Machine-learning estimates, not calculations

Within estimated r2SCAN+rVV10, PtSn2(111) [Fm-3m] on top of ScRh3(110) [Pm-3m] is found to have a work of separation of 3.2 J/m². LiGa(110) [Fd-3m] on top of LaTaO4(100) [P21/c] was studied in estimated r2SCAN+rVV10 (remark: this method failed a lab check: work of separation), where its work of separation equals 1 J/m². TaN(10-10) [P-62m] on top of Cu2GeTe3(010) [Imm2] was studied in estimated r2SCAN+rVV10, where its work of separation equals 2.1 J/m². Within estimated r2SCAN+rVV10, Fm-3m YH2(111) on Cmcm Fe3Al2Si4(001) is found to have a work of separation of 2.3 J/m². MgAg(100) [Pm-3m] on top of TaN(100) [Fm-3m] was studied in estimated r2SCAN+rVV10, where its work of separation equals 1.3 J/m². Within estimated r2SCAN+rVV10, LiGa(100) [Fd-3m] on top of NaBr(100) [Fm-3m] (remark: this method failed a lab check: work of separation) is found to have a work of separation of 0.5 J/m². Within estimated r2SCAN+rVV10, NiS(02-21) [R3m] on top of Rb2PtCl6(110) [Fm-3m] (remark: this method failed a lab check: work of separation) is found to have a work of separation of 0.3 J/m². Within estimated r2SCAN+rVV10, WB2(0001) [P63/mmc] on top of TiO2(101) [P42/mnm] (remark: this method failed a lab check: work of separation) is found to have a work of separation of 2.8 J/m².